Predictions of a model fitted to DFT for materials that may not exist

1. C22H36N2O8S2 (P-1): ML-r²SCAN+rVV10 predicted band gap 3.44 eV
2. RuHf4Si5 (P2_1/m): ML-r2SCAN predicted band gap 0.00 eV